Machine-learning estimates for real and hypothetical materials (not calculations).

We ran ML-r2SCAN shifted to the HSE06 gap on Y2Bi4S9 (Cc) and found that its RI at 589 nm (along c) is 3.52.